Estimates for ideal, clean interfaces

Sr-terminated SrVO$_3$ (001) covered by Pb (001) by ML-predicted r2SCAN+rVV10 (remark: this method has passed no lab check, and failed one on pairs that react) → work of separation 0.59 J/m²